{"compound": "KGa6AgTe3Se17", "space_group": "P21", "method": "ML-r2SCAN+rVV10", "predicted minimum direct energy gap [eV]": 1.33}